Machine-learning estimates, not calculations

At the estimated r²SCAN+rVV10 level, the SiO2(100) [P43212]/orthorhombic TlAgTe(001) interface shows a work of separation per unit area of 1.93 J m⁻². According to estimated r²SCAN+rVV10, the hexagonal VB2(10-11)/fcc Au(110) interface has a work of separation per unit area of 2.6 J m⁻². At the estimated r²SCAN+rVV10 level, the β-W(100)/tetragonal AgTaF6(001) interface (remark: this method failed a lab check: work of separation) shows a work of separation per unit area of 1.66 J m⁻². At the estimated r²SCAN+rVV10 level, the Fe(110)–Ta2C(0001) (anti-CdI2 structure) interface (remark: this method has passed no lab check, and failed one on pairs that react) shows an interface separation energy of 5.47 J m⁻².